Approximate values from a learned model for possibly hypothetical materials

crystal  space group  system  functional  remark  result
Ca$_6$Zn$_{23}$Te$_9$Mo$_{12}$  Fm$\bar{3}$m  -  ML-r2SCAN+rVV10  -  predicted band gap 0.00 eV
glassy (Bi$_{0.55}$Al$_{0.45}$)$_2$O$_3$  -  -  ML-r2SCAN  a learned potential made the glass  static dielectric constant 17.7
PrAg8Ga4  I4/mmm  (100) surface  ML-RPBE  -  adsorption energy of H by RPBE -0.02 eV
amorphous SiO$_2$/HfO$_2$ gate stack with 50% Po–50% Lu oxide dipole layer  -  -  ML-r2SCAN  a learned potential made the glass; this method failed a lab check; the HfO2 is largely crystalline  threshold shift -0.707 V
Sr0.5Pb0.5TiO3/Ba0.5Pb0.5SnO3 on Ba0.5Sr0.5Hf0.75Ti0.25O3(001)  -  -  an ML model of a dielectric-dependent hybrid + spin-orbit coupling  this method failed a lab check  electron barrier from the first layer into the second -0.41 eV
Ga$_5$TlBa$_5$Te$_{12}$S  P$\bar{1}$  -  ML-r2SCAN+rVV10  -  electron effective mass 0.68 m_e
HfSi4As4  P1  -  ML-r2SCAN  -  shear modulus 53 GPa
Pd$_3$Cu$_2$  P$\bar{3}$m1  -  ML-r2SCAN  -  resistivity at 300 K 5.2 μΩ cm
ScBeRbS$_3$(131) slab  Cmcm  -  ML-r2SCAN  -  surface energy 0.42 J/m2
SrAl2Bi2O7  R32  (0001) surface  ML-r2SCAN+rVV10  -  ionization potential 4.88 eV
Al alloyed with Sn (T = 450 K)  -  -  ML-r2SCAN  -  free energy of segregation to grain boundaries -0.67 eV
BaGa2O4  P21  -  ML-r2SCAN  -  electronic permittivity by r2SCAN 3.22